* ordered Mg0.25Zn0.75Se in P-43m, No. 215, tellurium atom occupying a selenium lattice site: an ML model of the study of a defect (r2SCAN, against HSE06's band edges) (remark: further charges may be stable) defect's formation energy in mid-gap, under the growth that favours it 0.18 eV
* Ba2ScTaO6 in Fm-3m, No. 225, lanthanum atom occupying a scandium lattice site, optimal growth conditions for forming the defect: ML-r2SCAN with HSE06 band edges (remark: further charges may be stable) formation energy with Fermi level in mid gap 1.63 eV
* LiTa3O8 in P21/c, Hf on Ta's site: an ML model of the study of a defect (r2SCAN, against HSE06's band edges, with one trapped carrier's self-interaction removed) (remark: further charges may be stable) defect's formation energy in mid-gap, under the growth that favours it 0.24 eV
* Y2Si2O7 in C2/m, interstitial Zn: an ML model of the study of a defect (r2SCAN, against HSE06's band edges) (remark: further charges may be stable) defect's formation energy in mid-gap, under the growth that favours it 1.99 eV